# Machine-learning estimates for possibly hypothetical materials

With ML-r2SCAN+rVV10, we obtain for Al2TlTcAg11Cl22 (I222) a conduction-band effective mass of 15 m_0.
With ML-r2SCAN meta-GGA, we obtain for In7GaP8 (F-43m) a conduction-band effective mass of 0.09 m_0.
Calculations on rhombohedral TlAg$_{2}$YBr$_{6}$ (R3) with ML-r2SCAN+rVV10 yield a conduction-band effective mass of 0.7 m_0.
With ML-HSE06 with spin-orbit coupling where it matters, over all directions, we obtain for cubic Si$_{2}$O$_{3}$Br$_{2}$ (I2$_{1}$3) a conduction-band effective mass of 0.5 m_0.
Calculations on trigonal AcH₆NaRu (P3m1, no. 156) with ML-r2SCAN meta-GGA yield a conduction-band effective mass of 0.8 m_0.
Calculations on trigonal Cs$_{2}$NaAlBr$_{6}$ (P$\bar{3}$m1) with ML-r2SCAN+rVV10 yield a conduction-band effective mass of 0.5 m_0.
With ML-r2SCAN+rVV10, we obtain for monoclinic SbNS (P2$_{1}$/c) a conduction-band effective mass of 0.7 m_0.
With ML-r2SCAN meta-GGA, we obtain for Li6Co4Sb2O13 (C2/c) a conduction-band effective mass of 9 m_0.